Rough figures, taken from calculations and perturbed at random

## zinc-blende InP, Ga on P's site
approximate HSE06 results
energy of the 0/-1 transition above the valence band top: 0.27 eV

## 4H-SiC, C_Si substitution next to substitutional Cl on the C sublattice
approximate HSE06 results
remark: C_Si–Cl_C can rearrange into a lower defect
energy of the +2/+1 transition above the valence band top: 1.92 eV

## diamond, Ge on the C sublattice in the first coordination shell of Be at a site normally held by C
approximate HSE06 results
energy of the 0/-1 transition above the valence band top: 3.51 eV

## α-quartz SiO2, substitutional S on the O sublattice paired with interstitial F
approximate HSE06 results
(0/-1) level measured from the valence band maximum: 2.97 eV

## silicon, Zn atom occupying a Si site
approximate HSE06 results
transition level above valence band (0/-1): 0.38 eV

## monoclinic ZrO2, single Sr atom replacing Zr in the first coordination shell of a single Ti atom replacing Zr
approximate HSE06 results
thermodynamic -2/-3 level above the valence band: 3.8 eV

## hafnon, HfSiO4, Y_Hf substitutional defect directly beside a single P atom replacing Si
approximate HSE06 results
remark: some electrons of P_Si–Y_Hf(-4) may be the host's own; P_Si–Y_Hf(-4) may not be converged
transition level above valence band (-2/-4): 6.23 eV

## cubic Y2O3 (Ia-3), Ge_Y substitution
approximate HSE06 results
remark: some electrons of Ge_Y(-2) may be the host's own
transition level above valence band (-1/-2): 5.01 eV

## bixbyite Sc2O3, Zr_Sc-V_O complex
approximate HSE06 results
E(+3/+2) − E_VBM: 2.65 eV

## HfO2 (Pca21), fluorine substituting for oxygen paired with silicon substituting for hafnium
approximate HSE06 results
remark: some electrons of F_O–Si_Hf(-3) may be the host's own; some electrons of F_O–Si_Hf(-5) may be the host's own; F_O–Si_Hf(-5) may not be converged; the host may rearrange around F_O–Si_Hf(-5)
transition level above valence band (-3/-5): 5.45 eV

## wurtzite GaN, interstitial N beside S substituting for N
approximate HSE06 results
location of ε(+1/0) above the valence band edge: 0.47 eV

## fluorite CaF2, O_F-O_F pair
approximate HSE06 results
E(+2/+1) − E_VBM: 2.08 eV